Estimated by a model fitted to DFT

With surrogate r²SCAN+rVV10, we obtain for orthorhombic yttrium orthoaluminate (110) on a layered hexagonal MgMoN2(0001) substrate a work of separation per unit area of 2.61 J/m^2.
With surrogate r²SCAN+rVV10, we obtain for cubic zinc telluride (110) on a tetragonal iron trigallide (001) substrate a work of separation per unit area of 0.97 J/m^2.
Calculations on tetragonal CoPt(100) on a cubic copper tantalum selenide (110) substrate with surrogate r²SCAN+rVV10 (remark: this method failed a lab check: work of separation) yield a work of separation per unit area of 1.73 J/m^2.
Calculations on face-centered cubic platinum(111) on a cubic niobium-germanium(100) substrate with surrogate r²SCAN+rVV10 yield a work of separation per unit area of 5.3 J/m^2.